Surrogate-model predictions

Si2N2O (space group Cmc21), Ta_i with charge +3, orthorhombic by ML-HSE06 => long-range migration barrier 1.23 eV
hexagonal La2O3, C substituting for O paired with F occupying one O site at nearest-neighbour distance by ML-HSE06 (remark: shallow levels aren't counted) => ε(+3/+1) − E_V 2.86 eV
HfO2 (space group Pca21), complex of carbon in place of one oxygen atom and tungsten substituting for hafnium by estimated HSE06 (remark: shallow levels aren't counted) => transition level above valence band (-3/-4) 5.36 eV
germanium, zinc on the germanium site next to an oxygen atom at an interstitial site by ML-HSE06 => complex binding energy, Zn_Ge(-2) + O_i(0) + 2 h⁺ → Zn_Ge–O_i(0) 0.21 eV
anatase TiO2, interstitially diffusing Ni in charge state +4 by ML-predicted HSE06 => long-range migration barrier 1.16 eV
bixbyite Sc2O3, Be_Sc-Si_Sc complex by estimated HSE06 => fixed-charge binding energy (q = -2) 0.38 eV
corundum (Al2O3), Mg_Al-Li_i complex by estimated HSE06 => defect-pair binding energy for Mg_Al(-1) + Li_i(+1) → Mg_Al–Li_i(0) 0.59 eV
h-BN, nearest-neighbor pair of Sr in place of one B atom and O at a N site by ML-HSE06 => equilibrium binding energy at the valence band's top 1.33 eV
low quartz (silicon dioxide), C on the Si site complexed with a vanadium interstitial defect by surrogate HSE06 (remark: shallow levels aren't counted) => trap level Et − Ev (+1/0) 5.01 eV
wurtzite GaN, Li on Ga's site next to a vacancy of Ga by estimated HSE06 (remark: shallow levels aren't counted) => ε(-2/-3) above the valence band maximum 2.37 eV
ZrO2, interstitial Ru carrying total charge 0, monoclinic by estimated HSE06 => kinetic barrier to long-range diffusion 2.48 eV
monoclinic Ga2O3, Ag_Ga substitutional defect as a nearest neighbour of Be substituting for Ga by estimated HSE06 (remark: shallow levels aren't counted) => thermodynamic charge transition level (-1/-2) from the valence band 2.01 eV
wurtzite AlN, nearest-neighbor pair of a Ti atom occupying an Al site and La replacing an Al atom by estimated HSE06 (remark: shallow levels aren't counted) => (0/-1) level measured from the valence band maximum 4.87 eV
2H-MoS2, F occupying one S site next to a single Cu interstitial by ML-HSE06 => binding energy (positive if they attract) (Fermi level at the conduction band's bottom) 0.86 eV
3C-SiC (space group F-43m), Re_Si-S_C complex by ML-estimated HSE06 => E_B (neutral) 1.03 eV
InGaZnO4 (space group P2/m), nearest-neighbor pair of a cadmium atom occupying a gallium site and beryllium replacing an indium atom, an ordered alloy by ML-HSE06 (remark: shallow levels aren't counted) => -1/-2 level, VBM-referenced 1.29 eV
tetragonal GeO2, S_O-H_i pair by estimated HSE06 (remark: shallow levels aren't counted) => +3/+1 level below the conduction band minimum 3.22 eV
β-Si3N4, nearest-neighbour pair of B occupying one Si site and a vacancy on the Si sublattice by surrogate HSE06 => binding energy (positive if they attract) (B_Si(-1) + v_Si(-4) → B_Si–v_Si(-5)) -1.72 eV
diamond cubic Si (space group Fd-3m), Zn on Si's site next to interstitial Na by ML-HSE06 (remark: shallow levels aren't counted) => transition level above valence band (0/-1) 0.26 eV
fluorite CeO2, complex of In substituting for Ce and Re replacing a Ce atom by ML-estimated HSE06 => binding energy (positive if they attract) (In_Ce(0) + Re_Ce(+3) → In_Ce–Re_Ce(+3)) 0.47 eV
ZrSiO4 (space group I41/amd), O-site I with an adjacent O vacancy, q = -1, zircon-type by ML-r2SCAN => kinetic barrier to long-range diffusion 4.47 eV
bulk 2H-WSe2, 1NN complex of the Ni_W substitutional defect with the Mg-on-W substitution by ML-predicted HSE06 (remark: shallow levels aren't counted) => transition level above valence band (-2/-3) 1.07 eV
zinc-blende GaAs, Te_As-N_i pair by ML-estimated HSE06 => binding energy (positive if they attract) (Te_As(+1) + N_i(-1) → Te_As–N_i(0)) 0.57 eV
zinc blende SiGe, pair made of substitutional vanadium on the germanium site and substitutional phosphorus on the silicon site, an ordered alloy by surrogate hybrid DFT (HSE06) (remark: shallow levels aren't counted) => transition level ε(0/2+) measured from the VBM 0.06 eV